Learned estimates of DFT results for real and hypothetical materials (not calculations)

## CoPd2Al (Cmcm), (010) surface plane
ML-r²SCAN results
E_surf: 1.60 J/m^2

## YZr2Co2NiAs3 (P3m1)
ML-r²SCAN results
isotope-pure κph at room temperature, averaged over directions (BTE, r2SCAN): 10.2 W/m·K

## Ag5Sn (C2)
ML-PBEsol results
formation energy: -0.01 eV per atom

## Er3Mn2InSb9Au3 (I4/mmm)
ML-r²SCAN results
unscreened plasma frequency: 3.93 eV

## Bi3InS6 (P21/m), neutral S vacancy, S-rich
ML-r2SCAN+rVV10 results
formation enthalpy: 1.52 eV

## NiTiAs (P-62m)
ML-r²SCAN results
unscreened plasma frequency: 1.96 eV

## Pu2ZrSiN2 (Pmmn), (001) surface
ML-r²SCAN results
E_surf: 1.16 J/m^2

## Mn3Nb9Fe2Sn9Sb4 (I4/mmm)
ML-r²SCAN results
rigidity modulus: 63 GPa

## InAlP2 (001) with a ScRh overlayer
ML-r²SCAN results
interface energy E_int: 0.19 J/m^2

## Ba4MnSn3O12 (Im-3m), at T = 300 K
ML-r2SCAN+U results
monoisotopic lattice thermal conductivity: 6.7 W/m·K

## HfTaMo2C4 (R-3m), Vac_Mo× defect, Mo-rich conditions
ML-r²SCAN results
formation enthalpy: 2.34 eV

## Mg2PoS (I-42d)
ML-r²SCAN results
εs: 8.1

## CsPaS3 (Pm-3m)
ML-r²SCAN results
electronic contribution to the dielectric constant from r2SCAN: 7.49

## BaTe2 (112)/tetragonal BaTiO3 (110) heterostructure, fit 2
ML-r2SCAN+rVV10 with HSE06 band edges results
valence band offset ΔEv (positive if lower in the substrate): 3.04 eV

## BaCo2(PO4)2 (R-3)
ML-HSE06 results
electronic contribution to the dielectric constant: 3.10

## Cd3In2Si2P4S4 (P-4)
ML-r²SCAN results
hole eff. mass: 0.86 mₑ